Learned estimates of DFT results for real and hypothetical materials (not simulated directly)

According to ML-HSE06 hybrid DFT, Ba2ZnCdI8 (P2, no. 3) has an estimated band gap of 3.5 eV.
At the ML-r2SCAN meta-GGA level, the (123) surface of La3Ir2Ga9 (Immm) shows a work function Φ of 3.8 eV.
According to ML-r2SCAN+rVV10 with HSE06 band edges, a film of CaF2(111) (Fm-3m) on Ag2ZnSnS4(103) (I-42m) has a ΔE_v (film relative to the substrate) of -4.2 eV.
At the ML-r2SCAN+rVV10 level, ZrV24Bi7Te7S (I-4m2, no. 119) shows an ω_p of 1.4 eV.
According to ML-r2SCAN meta-GGA, Ba8Ti6Zn2Cu5 (I-42m, no. 121) has an ω_p of 1.5 eV.
According to ML-r2SCAN with hybrid band edges, the 4H-SiC–amorphous Y0.7Sc0.3O1.09N0.27 interface (remark: a learned potential made the glass; this method failed a lab check) has a conduction band offset (insulator relative to the semiconductor) of 0.0 eV.
At the ML-r2SCAN meta-GGA level, Pd4Au3Zn2 (C2/m, no. 12) shows an ω_p of 6.0 eV.
At the ML-r2SCAN meta-GGA level, La3ThN4 (Cmmm) shows a bulk modulus K of 142 GPa.
According to ML-r2SCAN meta-GGA, Eu3Y6GaO15 (I-4, no. 82) (for T = 300 K) has an isotopically pure lattice thermal conductivity of 4 W/m·K.
According to ML-r2SCAN meta-GGA, AgHgVSe4 (C2/c, no. 15) has a shear modulus G of 9 GPa.
According to ML-r2SCAN+rVV10 with HSE06 band edges, K(100) (Im-3m) deposited on CaZn2As2(10-11) (P-3m1) (remark: this method failed a lab check) has a barrier height Φ_Bn of 0.5 eV.
At the ML-r2SCAN with HSE06's shift level, glassy In6Ge35Se59 (at.%) (remark: a learned potential made the glass; this method failed a lab check) shows an estimated Tauc-plot optical bandgap of 1.3 eV.